Machine-learning estimates, not calculations

## Pm-3m VTc(100)/Fm-3m PtIn₂(111)
ML-predicted r2SCAN+rVV10 results
W_sep: 2.75 J/m^2